At the ML-r2SCAN level, BaIn₃La₃Pd₂Pt₄ (P3m1, no. 156) shows a ρλ product along the best axis of 15.9 ×10⁻¹⁶ Ω m².
According to ML-r2SCAN, CdLa₄Zn₃ (Pmm2, no. 25) has a ρλ product along the best axis of 16.2 ×10⁻¹⁶ Ω m².
At the ML-r2SCAN level, InNScTa₂ (P4/mmm, no. 123) shows a ρλ product along the best axis of 13.3 ×10⁻¹⁶ Ω m².
According to ML-r2SCAN, CuLa₃Ni (C2/m, no. 12) has a ρλ product along the best axis of 20.4 ×10⁻¹⁶ Ω m².